Neural-network predictions for materials that may not exist.

We ran ML-r2SCAN+rVV10 on the Ni3S2(10-11) [R32]/As2Se3(010) [P21/c] interface (remark: this method failed a lab check) and found that its work of separation is 0.52 J/m².